Output of a DFT surrogate for real and hypothetical materials (not first-principles results).

Er3SbS6 in Cmc21, Te_{Sb}, Δμ at the growth limit of lowest defect ΔH_f by ML-r2SCAN+rVV10 with HSE06 band edges (remark: further charges may be stable) → defect formation enthalpy with the Fermi energy at midgap 0.72 eV